# ML estimates for known or invented materials (not simulated directly)

ML-r2SCAN+rVV10 run on amorphous Se-Ga (16 at.% Ga, balance Se) (remark: a learned potential made the glass) finished: density = 4.39 g/cm³
ML-r2SCAN+rVV10 run on amorphous SiCaBON (31.5 at.% Si, 8.4 at.% Ca, 4.4 at.% B, 11.1 at.% O and 44.6 at.% N) (remark: a learned potential made the glass) finished: density = 2.86 g/cm³
ML-r2SCAN+rVV10 run on amorphous Te-Se-Ge (33 at.% Se and 26 at.% Ge, balance Te) (remark: a learned potential made the glass) finished: density = 4.87 g/cm³
ML-r2SCAN+rVV10 run on amorphous silicon germanium aluminum oxide (Si0.83Ge0.09Al0.08O1.96) (remark: a learned potential made the glass) finished: density = 2.37 g/cm³
ML-r2SCAN+rVV10 run on amorphous Mo83Ga13Ge4 oxide (remark: a learned potential made the glass) finished: density = 4.53 g/cm³
ML-DFT (r2SCAN) run on amorphous Co-Si-Al (15 at.% Si and 3 at.% Al, balance Co) (remark: a learned potential made the glass) finished: density = 8.04 g/cm³
ML-r2SCAN+rVV10 run on amorphous Ca-Sr-O (cation ratio Ca:Sr = 94:6) (remark: a learned potential made the glass) finished: density = 2.99 g/cm³
ML-r2SCAN+rVV10 run on amorphous Ti24As29Se33S14 (remark: a learned potential made the glass) finished: density = 4.26 g/cm³
ML-r2SCAN+rVV10 run on amorphous indium tin titanium oxide (Sn/(In+Sn+Ti) = 0.41, Ti/(In+Sn+Ti) = 0.05) (remark: a learned potential made the glass) finished: density = 6.64 g/cm³
ML-r2SCAN+rVV10 run on amorphous Hf65Si13Zr11Sr11 oxide (remark: a learned potential made the glass) finished: density = 7.51 g/cm³
ML-r2SCAN+rVV10 run on amorphous Te27In21Se52 (remark: a learned potential made the glass) finished: density = 5.40 g/cm³
ML-r2SCAN+rVV10 run on amorphous Hf80Al16Y4 oxynitride with 46% N (remark: a learned potential made the glass) finished: density = 9.03 g/cm³